Learned estimates of DFT results for materials that may not exist:

| Compound | Space group | Theory | Remark | Result |
|---|---|---|---|---|
| Ba₄SiTe₂ | I4̄2d | ML-HSE06+D3 | without LO-TO splitting | maximum zone-center phonon frequency (no LO-TO splitting) 184 1/cm |
| MnSiGe₂ | Cmcm | ML-r2SCAN | - | K0 83 GPa |
| Sn₂Al₂₁Rb₈Te₁₈As₈ | P1̄ | ML-r2SCAN+rVV10 | - | modulus of rigidity 13.4 GPa |
| Mg6GeN2Se | Fm-3m | ML-r2SCAN | - | K0 88 GPa |
| Bi(OH)Se | P21/m | ML-r2SCAN | - | effective mass of a hole (m*h) 0.70 m_0 |
| a-Si₀.₄₁Y₀.₃₁Hf₀.₂₈Ox | - | ML-r2SCAN+rVV10 | a learned potential made the glass | ΔE_form -3.46 eV/atom |
| KNa₂TlCl₆ (potassium sodium thallium chloride) | R3 | ML-r2SCAN+rVV10 | - | enthalpy of formation -1.70 eV/atom |
| Im3̄m Nb(110) on top of P6₃/mmc Ti₃SiC₂(0001) | - | ML-r2SCAN+rVV10 | this method failed a lab check | work of separation W_sep 4.68 J/m^2 |